Properties predicted by machine learning for possibly hypothetical materials.

We ran ML-r²SCAN+rVV10 on Zr2PdSn [P2_1/m] and found that its shear modulus is 43.8 GPa.